Estimated by a model fitted to DFT

With ML-predicted r2SCAN+rVV10, we obtain for the tetragonal TiAl(110)/CaCu5-type YCo5(0001) interface a work of separation of 4.08 J/m².
Calculations on the orthorhombic ScAlO3(100)/ferroelectric orthorhombic HfO2(100) interface with ML-predicted r2SCAN+rVV10 yield a work of separation of 2.46 J/m².
With ML-predicted r2SCAN+rVV10, we obtain for the cubic TiN(100)/tetragonal Ga2Te5(121) interface (remark: this method failed a lab check: work of separation) a work of separation of 0.9 J/m².
With ML-predicted r2SCAN+rVV10, we obtain for I41md NbAs(101) on Pm-3m TiTc(100) a work of separation of 4.51 J/m².
With ML-predicted r2SCAN+rVV10, we obtain for the tetragonal TiAl(001)/rhombohedral KHoS2(10-14) interface (remark: this method failed a lab check: work of separation) a work of separation of 1.81 J/m².
With ML-predicted r2SCAN+rVV10, we obtain for the SnSe(010) (Cmcm)/rhombohedral AlF3(10-11) interface a work of separation of 0.21 J/m².
With ML-predicted r2SCAN+rVV10, we obtain for the body-centered cubic Ta(110)/tetragonal La2Pd2O5(111) interface (remark: this method failed a lab check: work of separation) a work of separation of 4.15 J/m².
Calculations on the NaCl-type TbAs(100)/orthorhombic CrB(010) interface with ML-predicted r2SCAN+rVV10 yield a work of separation of 3.07 J/m².
Calculations on the body-centered cubic Na(110)/cubic V3Si(100) interface with ML-predicted r2SCAN+rVV10 yield a work of separation of 1.41 J/m².
With ML-predicted r2SCAN+rVV10, we obtain for the tetragonal TaRu(110)/tetragonal TiH2(112) interface a work of separation of 3.07 J/m².
With ML-predicted r2SCAN+rVV10, we obtain for Pm-3m LaPd3(111) on Pm-3m LaB6(111) a work of separation of 2.83 J/m².
Calculations on the orthorhombic ScGe(010)/tetragonal Ga2AsP(001) [zincblende (100)] interface with ML-predicted r2SCAN+rVV10 (remark: this method failed a lab check: work of separation) yield a work of separation of 1.68 J/m².
Calculations on the tetragonal NbTe4(100)/cubic Li2Te(110) interface with ML-predicted r2SCAN+rVV10 (remark: this method failed a lab check: work of separation) yield a work of separation of 0.4 J/m².
Calculations on the hexagonal NdGa2(0001)/rhombohedral YI3(0001) interface with ML-predicted r2SCAN+rVV10 (remark: this method failed a lab check: work of separation) yield a work of separation of 0.87 J/m².
Calculations on the orthorhombic Sr2Nb2O7(010)/orthorhombic CaSnO3(100) interface with ML-predicted r2SCAN+rVV10 yield a work of separation of 1.19 J/m².
With ML-predicted r2SCAN+rVV10, we obtain for Cmcm NiB(111) on Pna21 ZnSiN2(100) (remark: this method failed a lab check: work of separation) a work of separation of 2.44 J/m².